Surrogate-model predictions

[estimated DFT-HSE06] bixbyite In₂O₃ (space group Ia-3, No. 206), substitutional Mo impurity at the In site adjacent to a substitutional P impurity at the O site: binding energy of the complex (energy cost of separating the pair) for Mo_In••• + P_O••••• → (Mo_In-P_O)•••••••• = -3.83 eV
[ML-predicted DFT-HSE06] diamond cubic Si, Mg substitutional adjacent to vanadium at an interstitial site: binding energy of the complex (energy cost of separating the pair) for Mg_Si′ + vanadiumᵢ• → (Mg_Si-vanadiumᵢ)× = 2 eV